Machine-learning estimates, not calculations

[ML-r2SCAN+rVV10] film of cubic gallium arsenide (100) on tetragonal lanthanum oxychloride (001): ideal work of separation = 0.54 J/m²
[ML-r2SCAN+rVV10] film of orthorhombic scandium monogermanide (111) on orthorhombic tantalum(V) nitride (110) (remark: this method failed a lab check: work of separation): ideal work of separation = 1.49 J/m²
[ML-r2SCAN+rVV10] Pm-3m LaZn(110) on Pnnm FeAs2(001) (remark: this method failed a lab check: work of separation): ideal work of separation = 2.81 J/m²
[ML-r2SCAN+rVV10] film of hexagonal LaCu2(0001) on cubic ruthenium aluminide (110): ideal work of separation = 3.25 J/m²
[ML-r2SCAN+rVV10] film of β-Mo2N(001) on orthorhombic BaAg2(112): ideal work of separation = 1.96 J/m²
[ML-r2SCAN+rVV10] lead(001) in contact with scheelite-type calcium molybdate (112) (remark: this method failed a lab check: a work of adhesion's change between two substrates): ideal work of separation = 0.37 J/m²
[ML-r2SCAN+rVV10] film of L12 trinickel silicide (100) on orthorhombic magnesium germanium nitride (100) (remark: this method failed a lab check: work of separation): ideal work of separation = 2.71 J/m²
[ML-r2SCAN+rVV10] film of cubic TiPtGe(100) on cubic rubidium iodide (100): ideal work of separation = 0.58 J/m²
[ML-r2SCAN+rVV10] film of orthorhombic iridium monosilicide (101) on orthorhombic platinum monogermanide (101): ideal work of separation = 2.8 J/m²
[ML-r2SCAN+rVV10] film of monoclinic tantalum diantimonide (20-1) on orthorhombic barium germanate (001) (remark: this method failed a lab check: work of separation): ideal work of separation = 0.44 J/m²
[ML-r2SCAN+rVV10] Fm-3m NiSi2(111) on P-3m1 BaMg2As2(0001) (remark: this method failed a lab check: work of separation): ideal work of separation = 0.96 J/m²
[ML-r2SCAN+rVV10] La(111) on CaCO3(10−14) (calcite structure) (remark: this method failed a lab check: a work of adhesion's change between two substrates): ideal work of separation = 0.84 J/m²
[ML-r2SCAN+rVV10] film of rhombohedral titanium(III) oxide (0001) on fcc nickel(110): ideal work of separation = 2.5 J/m²
[ML-r2SCAN+rVV10] film of monoclinic zirconium tritelluride (001) on zinc-blende beryllium telluride (100) (remark: this method failed a lab check: work of separation): ideal work of separation = 0.41 J/m²
[ML-r2SCAN+rVV10] Fm-3m Au(110) on Fm-3m PbTe(100) (remark: this method failed a lab check: work of separation): ideal work of separation = 1.21 J/m²
[ML-r2SCAN+rVV10] film of L12 VIr3(111) on monoclinic Nb6C5(11-1): ideal work of separation = 3.89 J/m²
[ML-r2SCAN+rVV10] film of tetragonal dimolybdenum boride (101) on rutile iridium oxide (110): ideal work of separation = 3.8 J/m²
[ML-r2SCAN+rVV10] film of monoclinic alumina(100) on tetragonal copper cadmium germanium selenide (001): ideal work of separation = 0.4 J/m²
[ML-r2SCAN+rVV10] P42/mnm Ti2N(110) on I41/a SrZnF4(112) (remark: this method failed a lab check: work of separation): ideal work of separation = 2.25 J/m²
[ML-r2SCAN+rVV10] Fd-3m LaPt2(110) on Pcca BiGaO3(001) (remark: this method failed a lab check: work of separation): ideal work of separation = 1.92 J/m²
[ML-r2SCAN+rVV10] film of fcc silver(110) on rhombohedral KSmS2(10-14) (remark: this method failed a lab check: work of separation): ideal work of separation = 0.91 J/m²
[ML-r2SCAN+rVV10] Pm-3m NdZn(110) on Pm-3m SrMnO3(100) (remark: this method failed a lab check: work of separation): ideal work of separation = 3.33 J/m²
[ML-r2SCAN+rVV10] Fm-3m YSe(100) on P4/nmm TaMoN(001): ideal work of separation = 1.08 J/m²
[ML-r2SCAN+rVV10] Fd-3m Ag2MoO4(110) on Cmcm NaAlF4(010): ideal work of separation = 0.47 J/m²